Machine-learning estimates, not calculations

Task: estimate the estimated r2SCAN+rVV10 result for P63/mmc Ru(10-10) on I4/mmm Cs2HgO2(101) (remark: this method failed a lab check: work of separation).
Answer: ideal work of separation (W_sep) 1.5 J m-2

Task: estimate the estimated r2SCAN+rVV10 result for a rhombohedral Ba3Nb2O8(01-12)/hexagonal SrAs(10-10) junction.
Answer: ideal work of separation (W_sep) 1.12 J m-2

Q: What does estimated r2SCAN+rVV10 give for a tetragonal Ni3P(110)/cubic YSe(100) junction?
A: The ideal work of separation (W_sep) is 1.98 J m-2.

Q: What does estimated r2SCAN+rVV10 give for R-3m PtTe(0001) on Pnma Pt2Ge3(100)?
A: The ideal work of separation (W_sep) is 1.29 J m-2.

Q: What does estimated r2SCAN+rVV10 give for a monoclinic ZrTe3(001)/cubic CuI(100) junction (remark: this method failed a lab check: work of separation)?
A: The ideal work of separation (W_sep) is 0.31 J m-2.

Q: What does estimated r2SCAN+rVV10 give for an orthorhombic NbB(001)/tetragonal TeO2(101) junction (remark: this method failed a lab check: work of separation)?
A: The ideal work of separation (W_sep) is 2.53 J m-2.

Task: estimate the estimated r2SCAN+rVV10 result for a NaTl-type LiGa(110)/bcc Li(110) junction.
Answer: ideal work of separation (W_sep) 1.41 J m-2

Task: estimate the estimated r2SCAN+rVV10 result for a hexagonal Ru7B3(11-20)/tetragonal ZnF2(100) junction (remark: this method failed a lab check: work of separation).
Answer: ideal work of separation (W_sep) 1.12 J m-2